Surrogate-model predictions

Formula, Functional, Remark, Work of separation [J/m²]
hexagonal Cr2AlC(0001) on top of cubic InAs(111)A, surrogate r2SCAN+rVV10, this method failed a lab check: work of separation, 2.98
cubic Bi2Ir2O7(110) on top of cubic Cu(100), surrogate r2SCAN+rVV10, -, 1.86
cubic Fe(110) on top of cubic Nb3Au(100), surrogate r2SCAN+rVV10, -, 4.31
cubic Ni3Si(110) on top of orthorhombic LaYO3(001), surrogate r2SCAN+rVV10, this method failed a lab check: work of separation, 2.21
rhombohedral B13C2(0001) on top of monoclinic TaTe2(20-1), surrogate r2SCAN+rVV10, -, 1.34
tetragonal WB(112) on top of cubic TiN(100), surrogate r2SCAN+rVV10, -, 2.61
Pm-3m YAg(100) on I4/mmm Mn2Au(001), surrogate r2SCAN+rVV10, -, 2.81
cubic HoHg(100) on top of cubic C(111), surrogate r2SCAN+rVV10, this method failed a lab check: work of separation, 4.26
tetragonal TaMoN(001) on top of tetragonal Sr4As2O(001), surrogate r2SCAN+rVV10, this method failed a lab check: work of separation, 0.83
trigonal AlPO4(0001) on top of trigonal MgCl2(0001), surrogate r2SCAN+rVV10, -, 0.18
I41/amd Sn(101) on Pm-3m BaNbO3(111), surrogate r2SCAN+rVV10, -, 2.14
cubic MgPd(100) on top of cubic Pb(100), surrogate r2SCAN+rVV10, -, 2.25
P6/mmm AlB2(0001) on P312 SrGeTeO6(11-20), surrogate r2SCAN+rVV10, this method failed a lab check: work of separation, 3.85
tetragonal NbTe4(111) on top of hexagonal Re(10-10), surrogate r2SCAN+rVV10, -, 2.83
tetragonal Gd2BiO2(001) on top of orthorhombic MgGeN2(100), surrogate r2SCAN+rVV10, this method failed a lab check: work of separation, 2.52
cubic Cs(110) on top of rhombohedral PtCoO2(01-12), surrogate r2SCAN+rVV10, -, 1.09
F-43m CuI(110) on Pnma LaYO3(100), surrogate r2SCAN+rVV10, -, 0.93
P21/c MoO2(10-1) on Im-3m Ta(111), surrogate r2SCAN+rVV10, -, 3.44
P63/mmc MnAs(10-10) on P63/mmc Ti3Al(10-10), surrogate r2SCAN+rVV10, -, 3.04
cubic ZrB12(110) on top of rhombohedral GeTe(11-20), surrogate r2SCAN+rVV10, this method failed a lab check: work of separation, 1.58
orthorhombic Nb3B4(001) on top of orthorhombic CaTi2O4(010), surrogate r2SCAN+rVV10, -, 3.88
monoclinic TaSb2(20-1) on top of trigonal Ta2N(11-2-1), surrogate r2SCAN+rVV10, -, 2.6
cubic RuAl(110) on top of cubic YMg(100), surrogate r2SCAN+rVV10, -, 3.2
cubic Pd3Sn(100) on top of cubic NbRh3(100), surrogate r2SCAN+rVV10, -, 5.54
rhombohedral RbSmO2(10-14) on top of trigonal La2O3(0001), surrogate r2SCAN+rVV10, -, 0.88
I4/mcm Co2B(101) on Pmmn Ag3Sn(100), surrogate r2SCAN+rVV10, -, 2.5
cubic PaIr3(111) on top of trigonal PtSe2(0001), surrogate r2SCAN+rVV10, -, 1.76
I4/mmm La2BiO2(103) on Im-3m W(110), surrogate r2SCAN+rVV10, -, 1.99
Amm2 KNbO3(100) on Pnma SrHfO3(010), surrogate r2SCAN+rVV10, -, 1.14
cubic Ti3InN(111) on top of hexagonal Os(0001), surrogate r2SCAN+rVV10, -, 5.15
Fddd TiSi2(010) on C2/c Y2SiO5(11-1), surrogate r2SCAN+rVV10, this method failed a lab check: work of separation, 1.21
trigonal SrZn2P2(0001) on top of tetragonal Sr4P2O(001), surrogate r2SCAN+rVV10, -, 1.23